# Machine-learning estimates for known or invented materials

* Co2Mn2O12PdPt in P-31c: ML-r²SCAN+U plasma frequency 1.10 eV
* Ca2LaS4Sr in P2/m: ML-r2SCAN plasma frequency 3.20 eV
* Ca4Pd3H12 in Im-3m: ML-r2SCAN plasma frequency 4.63 eV
* Sr2NiPt2 in C2/m: ML-r2SCAN plasma frequency 2.48 eV
* Bi8InSn3 in I422: ML-r²SCAN+rVV10 plasma frequency 4.82 eV
* AgNbPd2 in P4/mmm: ML-r2SCAN plasma frequency 6.07 eV
* AsRuV in Pnma: ML-r2SCAN plasma frequency 0.94 eV
* CuSb4Ti5Zr8 in P63/mcm: ML-r2SCAN plasma frequency 2.07 eV
* InIr2NiSc3Zn2 in Amm2: ML-r2SCAN plasma frequency 3.43 eV
* AlFe5Sn2 in I4/mmm: ML-r2SCAN plasma frequency 3.83 eV
* Ag5Ni6SbSi in C2/m: ML-r2SCAN plasma frequency 4.41 eV
* Co4BeS8 in C2/m: ML-r2SCAN plasma frequency 1.69 eV
* Al2CaLa2Pt4 in C2/m: ML-r2SCAN plasma frequency 3.51 eV
* Ca2N2Si3SnZn in Imm2: ML-r2SCAN plasma frequency 3.87 eV
* Th2TeAs2S in C2: ML-r2SCAN plasma frequency 1.88 eV
* Mn6NbRbSe9 in P4/mmm: ML-r2SCAN plasma frequency 1.11 eV